Surrogate-model predictions for possibly hypothetical materials (not simulated directly).

We ran ML-DFT-r2SCAN on tetragonal HfCrCu2Ge4 in P4mm and found that its predicted band gap E_g is 0.00 eV.